ML-DFT-r2SCAN predicts that Sr2AuAl3 in P6_3/mmc, hexagonal has a cohesive energy Ec of 3.46 eV/atom.
ML-DFT-r2SCAN gives Ti3Zr12O10 in Fm-3m, cubic a cohesive energy Ec of 6.76 eV/atom.
ML-DFT-r2SCAN predicts that SrAuScSe3 in Cmcm has a cohesive energy Ec of 4.40 eV/atom.
ML-DFT-r2SCAN gives ScRhO3 in P2/c, monoclinic a cohesive energy Ec of 5.93 eV/atom.
ML-r2SCAN+rVV10 gives TlAmS2 in R-3m, rhombohedral a cohesive energy Ec of 4.27 eV/atom.
ML-DFT-r2SCAN predicts that Ti8GaGeRu2 in P4mm, tetragonal has a cohesive energy Ec of 5.19 eV/atom.
ML-DFT-r2SCAN predicts that BaBeFeN2 in Cm has a cohesive energy Ec of 4.71 eV/atom.
ML-DFT-r2SCAN gives CaRuSn4 in I4/mcm, tetragonal a cohesive energy Ec of 3.92 eV/atom.
ML-DFT-r2SCAN gives InCr3O6 in P-62m a cohesive energy Ec of 5.12 eV/atom.
ML-DFT-r2SCAN gives MgCu2Zn2 in R-3m, rhombohedral a cohesive energy Ec of 2.58 eV/atom.
ML-r2SCAN+rVV10 predicts that Tb4TeSe3 in P6_3/mmc, hexagonal has a cohesive energy Ec of 5.54 eV/atom.
ML-DFT-r2SCAN gives Rb2MgAlSi2 in Pmma, orthorhombic a cohesive energy Ec of 2.76 eV/atom.